Throughout this document, values are a machine-learned model's estimates of what the named functional would produce, not calculations or measurements. Some random noise has been added.

Entry for the Zn-on-Ge substitution as a nearest neighbour of Sr at a site normally held by Si in SiGe, ordered as zinc blende (the real alloy is random): ML-HSE06 neutral-pair binding energy (positive when the pair is more stable than its separate neutral parts) = 1.7 eV.
With ML-HSE06, the complex binding energy (sum of the two neutral formation energies minus that of the neutral pair) for the nearest-neighbour configuration of an extra Ti atom between lattice sites and H substituting for Ge in Ge is 2.3 eV.
Evaluating the binding energy (separated minus paired, all defects neutral) for interstitial O and the Pd-on-Al substitution in adjacent positions in the wurtzite AlN lattice with ML-HSE06 gives 1.34 eV.
System: Al substituting for Si at the interface of SiGe(001) with an overlayer of Cr3Si (A15) (remark: an idealized interface); functional: ML-r2SCAN; interfacial segregation energy: about -0.9 eV.
The value we adopt for the ML-r2SCAN+rVV10 interfacial work of separation of the Au(001)/CaWO4(001) (scheelite structure) interface with B at 8.3 atoms per nm² (remark: this method failed a lab check: a work of adhesion's change between two substrates) is about 0.84 J/m2.
Estimated incremental binding energy (separate cluster and interstitial minus the combined complex, all neutral) for Si containing interstitial Mo attached to a vacant site bordered by two Al in substitutional positions (ML-HSE06): 2.8 eV.
Method: ML-r2SCAN; property: dopant segregation energy (best interface site relative to the semiconductor interior, negative if the interface is preferred); structure: Sb on the Si sublattice in the interfacial region of Zr (hcp)/Si(111) (remark: an idealized interface); value: -1.20 eV.
